- platinum (001)–magnesium carbonate (10−14) interface: ML-r²SCAN+rVV10 spacing 2.27 Å
- yttrium (0001)–aluminum fluoride (11−20) interface: ML-r²SCAN+rVV10 spacing 1.44 Å
- scandium trialuminide (111)–iridium oxide (100) interface: ML-r²SCAN+rVV10 spacing 0.96 Å
- Pt3Sn (111)–anatase-type titanium dioxide (101) interface: ML-r²SCAN+rVV10 spacing 2.17 Å